According to ML-r2SCAN meta-GGA, AuPt/ZrO2 (remark: a learned potential made the glass) has an unrelaxed work of adhesion of 1.0 J/m2. According to ML-r2SCAN meta-GGA, ClDyMoO4 (space group C2/m) has a clamped-ion permittivity ε∞ computed with the r2SCAN functional of 3.5. According to ML-r²SCAN+rVV10, a neutral P vacancy in LiMg2AlSiP4 (space group P-1) (P-rich) has a formation energy of 3.3 eV. At the ML-r²SCAN+rVV10 level, P-4m2 AlGaAs2(100) [zincblende (110)]/I-42d SiO2(001) (remark: this method failed a lab check) shows an ideal work of separation (W_sep) of 1.5 J/m2. At the ML-r2SCAN meta-GGA level, amorphous Zn69Ga22Si9 oxide (remark: a learned potential made the glass) shows a total dielectric constant (electronic + ionic) of 11. At the ML-r²SCAN+rVV10 level, amorphous Ta2O5-TeO2-TiO2 (22 mol% TeO2 and 8.5 mol% TiO2, balance Ta2O5) (remark: a learned potential made the glass) shows a Young's modulus of 86 GPa. According to ML-r²SCAN+U and HSE06, CrS2IO8 (space group C2/m) has a clamped-ion dielectric permittivity ε(∞) of 3.2. At the ML-r2SCAN meta-GGA level, a neutral scandium vacancy in B2CoIrSc (space group I-4m2) (Sc-rich limit) shows a formation energy of 4.4 eV. At the ML-r²SCAN+rVV10 level, Mg(0001)/Al2O3(01−12) (corundum type) (remark: this method failed a lab check) shows a separation work of 0.9 J/m2. According to ML-r2SCAN meta-GGA, Zn12BiSb7As16 (space group P21/m) (remark: without LO-TO splitting) has a highest optical phonon frequency at Γ of 246 cm^-1. According to ML-r2SCAN meta-GGA, a neutral nitrogen vacancy in B2Ge3N6 (space group I-43m) (N-rich limit) has a formation energy of 2.9 eV. At the ML-r²SCAN+rVV10 level, CaPb4Se5 (space group I4/m) (temperature: 300) shows a Tr(κL)/3 of the isotopically pure material at 300 K (BTE, r2SCAN functional) of 1.5 W/m-K.